# Estimates from a network trained on simulations for real and hypothetical materials (not first-principles results)

[ML-r2SCAN+rVV10] Cs10AlGaC14O4F4 (P4, No. 75): CBM effective mass = 1.39 mₑ
[ML-r2SCAN+rVV10] NaAg2AsSe4 (I-42m, No. 121): hole mass = 0.68 mₑ